ML-r²SCAN gives a neutral La vacancy in LaFe3Ru4Pt14 (P1) (La-rich) a defect formation enthalpy ΔHf of 4.87 eV.
ML-r²SCAN predicts that a neutral O vacancy in BeSc2TiO6 (P1) (O-rich) has a defect formation enthalpy ΔHf of 6.35 eV.
ML-GGA-PBEsol gives a neutral Mg vacancy in MgPd2Zn5 (Pbam) (Mg-rich) a defect formation enthalpy ΔHf of 1.11 eV.
ML-r2SCAN+rVV10 gives a neutral In vacancy in InTaS2 (P63/mmc) (In-rich conditions) a defect formation enthalpy ΔHf of 0.56 eV.